{"compound": "KSb₃O₄Cl₂", "space_group": "R3", "method": "ML-r²SCAN", "electron band mass [m_0]": 1.03}
{"compound": "RbNbO3", "space_group": "Pmm2", "method": "ML-r²SCAN", "valence-band hole effective mass [m_0]": 2.34}
{"compound": "double-layer Bi₂S₃", "method": "ML-r2SCAN+rVV10", "remark": "this method failed a lab check", "separation work [J m⁻²]": 0.271}
{"compound": "double-layer ThSe₂", "method": "ML-r2SCAN+rVV10", "remark": "this method failed a lab check", "separation work [J m⁻²]": 0.309}
{"compound": "CaSn0.75Ge0.25O3/AgNbO3 on SrTiO3(001)", "method": "an ML model of a dielectric-dependent hybrid with spin–orbit coupling", "remark": "this method failed a lab check", "valence band offset ΔE_v (positive if lower in the second layer) [eV]": -1.52}
{"compound": "SrCuScS3", "space_group": "P21/m", "method": "ML-r²SCAN", "predicted band gap [eV]": 0.72}
{"compound": "Ti₃Ni₄Bi₄", "space_group": "I4̄2m", "method": "ML-r²SCAN", "electron band mass [m_0]": 1.10}
{"compound": "amorphous La50Y41Si9 oxynitride with 48% N", "method": "ML-r²SCAN", "remark": "a learned potential made the glass", "ε(0)": 25.0}